At the ML-r²SCAN+rVV10 level, a neutral zinc-site vacancy (V_{Zn}) in trigonal Zn3P2 (space group P-3m1, No. 164) shows a change of the net moment by a vacancy of -0.004 μB. According to ML-DFT (r2SCAN), trigonal ScTiNbO6 (space group P-31c, No. 163) has a hole mass (in the ab plane) of 4.1 m_e.